A fitted model's guesses (not first-principles results).

| formula | space group | case | theory | remark | result |
|---|---|---|---|---|---|
| gamma-MnP4 | - | Ge-for-P substitution, in the growth that favours it most | ML-r2SCAN with HSE06 band edges | further charges may be stable | formation energy with the Fermi level at midgap 0.57 eV |
| NaSmSe2 | R-3m | Br-for-Se substitution, in the growth that favours it most | ML-r2SCAN+rVV10 with HSE06 band edges | further charges may be stable | formation energy with the Fermi level at midgap -0.55 eV |
| Ba2SrWO6 | C2/m | La-for-Ba substitution, in the growth that favours it most | ML-r2SCAN with HSE06 band edges | further charges may be stable | formation energy with the Fermi level at midgap -0.97 eV |
| Sc2Se3 | C2/m | C-for-Se substitution, in the growth that favours it most | ML-r2SCAN with HSE06 band edges | further charges may be stable | formation energy with the Fermi level at midgap 3.04 eV |
| Li4Bi2Te2SO2 | P2_12_12_1 | interstitial Bi, in the growth that favours it most | ML-r2SCAN+rVV10 with HSE06 band edges | further charges may be stable | formation energy with the Fermi level at midgap 2.23 eV |
| Zn3SnO5 | R3c | Cu interstitial | an ML model of the study of a defect (r2SCAN, against HSE06's band edges) | further charges may be stable | defect formation enthalpy at mid-gap E_F under the growth conditions most favourable to the defect 0.87 eV |
| Ba3Te2O9 | P6_3/mmc | H interstitial, in the growth that favours it most | ML-r2SCAN with HSE06 band edges | further charges may be stable | formation energy with the Fermi level at midgap 0.40 eV |
| ZnAlSbSe | R3m | Sb vacancy, in the growth that favours it most | ML-r2SCAN+rVV10 with HSE06 band edges | further charges may be stable | formation energy with the Fermi level at midgap 2.75 eV |
| MgSO4·H2O | C2/c | N-for-O substitution, in the growth that favours it most | ML-r2SCAN with HSE06 band edges | further charges may be stable | formation energy with the Fermi level at midgap 2.54 eV |
| Bi2Si2O7 | C2/m | N-for-O substitution, in the growth that favours it most | ML-r2SCAN with HSE06 band edges | further charges may be stable | formation energy with the Fermi level at midgap 2.34 eV |
| ordered AgAlSe0.5S1.5 | C2 | Ti-for-Al substitution | an ML model of the study of a defect (r2SCAN, against HSE06's band edges) | further charges may be stable | defect formation enthalpy at mid-gap E_F under the growth conditions most favourable to the defect 0.87 eV |
| AgLuO2 | R-3m | Lu on the Ag site, in the growth that favours it most | ML-r2SCAN with HSE06 band edges | further charges may be stable | formation energy with the Fermi level at midgap 5.20 eV |
| Sc2Mo3O12 | Pbcn | N on O's site, in the growth that favours it most | ML-r2SCAN with HSE06 band edges | further charges may be stable | formation energy with the Fermi level at midgap 3.39 eV |
| YAlTe3 | Ama2 | interstitial H | an ML model of the study of a defect (r2SCAN, against HSE06's band edges) | further charges may be stable | defect formation enthalpy at mid-gap E_F under the growth conditions most favourable to the defect 1.41 eV |
| AcCl3 | P6_3/m | Sr-for-Ac substitution, in the growth that favours it most | ML-r2SCAN+rVV10 with HSE06 band edges | further charges may be stable | formation energy with the Fermi level at midgap -0.20 eV |
| PbBiAlTiO6 | P4_2/m | Bi vacancy, in the growth that favours it most | ML-r2SCAN with HSE06 band edges | further charges may be stable | formation energy with the Fermi level at midgap 1.81 eV |